Estimated by a model fitted to DFT

o-HfO2 (space group #29), Be–Be defect pair (Be_i–Be_Hf) by surrogate HSE -> pairing energy for Be_Hf^0 + Be_i^2+ -> (Be_Hf–Be_i)^2+ (> 0 is attractive) 1.41 eV